Estimates, from a fitted model

Columns: ML-estimated average atomic volume [Å³]; ML-estimated enthalpy of formation [eV/at.]; ML-estimated bulk modulus [GPa]
EuCu$_{3}$Sc$_{4}$O$_{12}$ | 10.84, -2.67, 175
Hg$_{2}$AsCuS$_{4}$ | 22.0, -0.23, 52
CsRb2AlF6 | 18.40, -3.45, 32.4
Zn$_{0.05}$Cu$_{0.95}$AgH$_{6}$C$_{5}$N$_{3}$O | 11.24, -0.05, 15.6
Zn2HfF8(H2O)6 | 9.09, -1.89, 38.4
Cd$_{4}$CeCr$_{3}$O$_{10}$ | 12.01, -2.15, 161
CsK$_{5}$Te$_{3}$ | 46.4, -1.23, 13.5
Zr$_{7}$Mo | 22.1, -0.04, 93
CoHo3O9W | 11.81, -3.06, 176
K$_{2}$ZnGeTe$_{4}$ | 32.1, -0.70, 18.9
NaGdBi$_{4}$S$_{8}$ | 24.6, -0.78, 47.2
Na$_{3}$SmMn$_{3}$P$_{3}$O$_{15}$ | 11.69, -2.62, 99
NaCBr$_{4}$ | 29.0, -0.62, 10.6
Tb2Be26Nb6Sn5 | 12.35, -0.24, 128
Sr$_{3}$MnZr$_{2}$O$_{9}$ | 12.93, -3.29, 155
CuCdC$_{4}$O$_{4}$N$_{4}$ | 15.61, -0.39, 25.1
Rb$_{2}$H$_{9}$S$_{4}$PC$_{6}$O$_{2}$ (space group P2$_{1}$/c) | 14.74, -0.39, 10.9
Ta$_{2}$SnC$_{10}$Cl$_{2}$O$_{10}$ (space group P2$_{1}$/c) | 19.03, -1.00, 22.8
Eu2Al3Ru | 21.0, -0.54, 72
AgSbP$_{2}$S$_{6}$ (space group P2/c) | 22.1, -0.29, 25.4
Ca$_{2}$C$_{2}$N$_{2}$O | 14.94, -1.28, 57
ScTi2N3 | 10.10, -1.93, 262
Y$_{7}$TiO$_{12}$ | 13.98, -3.85, 152
RbCuSe | 26.5, -0.80, 34.2